Calculated results with some random noise added

## monoclinic hafnium(IV) oxide, Sn interstitial migration, neutral
approximate r2SCAN results
migration energy along [1 0 1]: 1.91 eV